A fitted model's guesses for known or invented materials (not simulated directly).

## Sc₃MoMn₈ (#156)
ML-r2SCAN results
bare plasma frequency ωpl: 1.28 eV

## Ba6Ga5NiPd2Rh2 (Pca21)
ML-r2SCAN results
bare plasma frequency ωpl: 2.16 eV

## Ga₂CaSb₄ (#139)
ML-r2SCAN results
bare plasma frequency ωpl: 5.78 eV

## Co5Au3 (Cmmm)
ML-r2SCAN results
bare plasma frequency ωpl: 5.85 eV

## Mn₂Fe₄IrPd (#157)
ML-r2SCAN results
bare plasma frequency ωpl: 3.68 eV

## Os₄Pd₁₃ (#12)
ML-r2SCAN results
bare plasma frequency ωpl: 3.38 eV

## Te2Pt2SeS3 (Imm2)
ML-r2SCAN results
bare plasma frequency ωpl: 1.56 eV

## LiAl₂CuPd₅Ru (#12)
ML-r2SCAN results
bare plasma frequency ωpl: 3.82 eV

## V₃Fe₃B₄ (#127)
ML-r2SCAN results
Drude plasma frequency calculated with r2SCAN: 2.52 eV

## Y₂Cu₂NiAs₂Rh (#51)
ML-r2SCAN results
bare plasma frequency ωpl: 3.04 eV

## Cr3Rh4Ir (Amm2)
ML-r2SCAN results
bare plasma frequency ωpl: 4.06 eV

## CrAl2 (P4/mmm)
ML-r2SCAN results
bare plasma frequency ωpl: 3.45 eV

## NaZn13-type BaCu₁₃
ML-r2SCAN results
bare plasma frequency ωpl: 4.85 eV

## Sc₂Ru₅SiB₂ (#127)
ML-r2SCAN results
bare plasma frequency ωpl: 3.70 eV

## Ta2NbMo2RuC (Cmcm)
ML-r2SCAN results
Drude plasma frequency calculated with r2SCAN: 3.64 eV

## CeYO2 (P63/mmc)
ML-r2SCAN results
bare plasma frequency ωpl: 1.80 eV

## Er₂V₃Zn₃Mo₅C₇ (#164)
ML-r2SCAN results
bare plasma frequency ωpl: 2.51 eV

## Ni₂FeS₃ (#59)
ML-r2SCAN results
bare plasma frequency ωpl: 2.02 eV

## Sr₃NbAl₉Ag₃Hg (#186)
ML-r2SCAN results
bare plasma frequency ωpl: 2.75 eV

## ordered CaIn₀.₅Ga₀.₅ (#38)
ML-r2SCAN results
bare plasma frequency ωpl: 3.96 eV

## Ca₃AgIr₂ (#123)
ML-r2SCAN results
bare plasma frequency ωpl: 4.99 eV

## Co6Mg5Ga (Immm)
ML-r2SCAN results
bare plasma frequency ωpl: 3.42 eV

## Ir₂Cu₃Mg₃ (#47)
ML-r2SCAN results
bare plasma frequency ωpl: 4.90 eV

## SrCuZn₂ (#160)
ML-r2SCAN results
bare plasma frequency ωpl: 5.87 eV